compound; symmetry; theory; hole mass [m_e]
triclinic La2BiLiSe5; P-1; ML-r2SCAN+rVV10; 0.81
triclinic C12H12BF2N3O; P-1; ML-r2SCAN+rVV10; 6.3
triclinic C22H40Ti10O8; P-1; ML-r2SCAN+rVV10; 13.5
monoclinic Np2Fe4BiO14; C2/m; ML-r²SCAN; 4.8